ordered Hg0.25Cd0.75S [P-43m], F(S) defect, optimal growth conditions for forming the defect by ML-r²SCAN+rVV10 with HSE06 band edges (remark: further charges may be stable) → midgap formation energy 0.67 eV
Cu4S2Cl5(01-2) slab [P-1] by ML-r²SCAN+rVV10 → work function 6.03 eV
Gd3Ga5O12 [I-43m] by ML-DFT (r2SCAN) → α_V/3 at 300 K 6.1 10⁻⁶/K
Hf36Cu3Bi4Sb17 [Pmc2_1] by ML-DFT (r2SCAN) → estimated band gap 0.00 eV
amorphous Ga94W6 oxide by ML-r²SCAN with HSE06's shift (remark: a learned potential made the glass; this method failed a lab check) → estimated band gap energy by the Tauc method 3.77 eV
Sn5TmC4(40-1) slab [C2/m] by ML-DFT (r2SCAN) → work function 4.18 eV
Ca2AgAtO6 [R3] by ML-DFT (r2SCAN) → rigidity modulus 26.4 GPa
a-Ta26.9K17.2O15.6N40.2 by ML-r²SCAN+rVV10 (remark: a learned potential made the glass) → formation energy -1.58 eV atom⁻¹